# A fitted model's guesses for known or invented materials

Q: What does ML-r²SCAN+U give for K3CoF6 [C2/m]?
A: The distance to the next conduction band of its spin is 0.02 eV.